Neural-network predictions for real and hypothetical materials:

Q: What does ML-r2SCAN+U give for Mo4NbTaO12 in P3m1, #156?
A: The atomic volume is 11.7 Å³ per atom.

Q: What does ML-r2SCAN+U give for Ti2YLaO7 in P-4m2, #115?
A: The magnetization M is 0.000 μB per atom.

Task: estimate the ML-r2SCAN+rVV10 shifted to the HSE06 gap result for Se11H15VF2 in P-1, #2.
Answer: n(589 nm) 2.17

Task: estimate the ML-r²SCAN result for CaSc2Ti3Ge3Ir6 in R-3m.
Answer: spectral position of the reflectivity minimum 493 nm

Task: estimate the ML-r²SCAN result for Rh2BiCu2Ga2Sc3 in Amm2, #38.
Answer: mean ε2 over 800–2500 nm (interband only, no Drude term) 30.5

Task: estimate the ML-r²SCAN result for HfAgTlSe3 in P1, #1.
Answer: energy separation between the two highest valence bands 0.360 eV

Q: What does ML-r²SCAN give for AlCrTa in Imma, #74?
A: The E_form (SOC) is -0.17 eV atom⁻¹.

Q: What does ML-r²SCAN give for Al9Co3La2 in Cmcm, #63?
A: The reflectance at 550 nm is 54.3 %.